| Compound | Symmetry | System | Theory | Remark | Result |
|---|---|---|---|---|---|
| hexagonal Mg(0001) on a monoclinic Y2SiO5(10-1) substrate | - | - | ML-r2SCAN+rVV10 with HSE06 band edges | this method failed a lab check | Schottky barrier to the conduction band 1.46 eV |
| ordered MgTe0.8S0.2 | #160 | - | ML-HSE06+D3 | - | estimated band gap E_g 2.58 eV |
| Ba2 In1 O6 Pa1 | #225 | - | ML-r²SCAN | - | effective mass of electrons 22.4 m_e |
| Ta1 V2 | #227 | (331) facet | ML-r2SCAN+rVV10 | - | E_surf 3.24 J/m² |